Machine-learning estimates, not calculations

We ran ML-estimated DFT-HSE06 on silver on the hafnium site complexed with the nickel interstitial in ferroelectric orthorhombic HfO2 and found that its E_bind (Fermi level at the host's own trapped hole's level, positive if bound) is 0.89 eV.
When the chlorine interstitial complexed with the hydrogen interstitial in corundum (Al2O3) is calculated with estimated DFT-HSE06, the E_bind (neutral pair from neutral constituents, positive if bound) is 3.25 eV.
We ran surrogate DFT-HSE06 on Se on Si's site next to interstitial Co in diamond cubic Si in Fd-3m and found that its E_bind ((Se_Si–Co_i)[0] from Se_Si[0] + Co_i[0], positive if bound) is 0.63 eV.
We ran ML-DFT-r2SCAN on W_i diffusion in 3C-SiC in F-43m (neutral) and found that its migration barrier is 2.05 eV.
We ran surrogate DFT-HSE06 on an oxygen-site vacancy complexed with the potassium interstitial in monoclinic ZrO2 (remark: shallow levels aren't counted) and found that its charge-state transition level (0/-) referenced to the VBM is 5.03 eV.
We ran ML-predicted DFT-HSE06 on carbon on the nitrogen site complexed with chlorine on the nitrogen site in sinoite (Si2N2O) and found that its E_bind (neutral pair from neutral constituents, positive if bound) is 1.7 eV.
When Re_i diffusion in β-Ga2O3 in C2/m (+1 charge state) is calculated with ML-predicted DFT-r2SCAN, the migration barrier is 1.16 eV.
When boron on the indium site complexed with strontium on the indium site in InP is calculated with estimated DFT-HSE06 (remark: shallow levels aren't counted), the charge-state transition level (+/-) referenced to the VBM is 0.15 eV.
We ran ML-estimated DFT-HSE06 on scandium on the gallium site complexed with the manganese interstitial in GaN and found that its E_bind (neutral pair from neutral constituents, positive if bound) is 0.35 eV.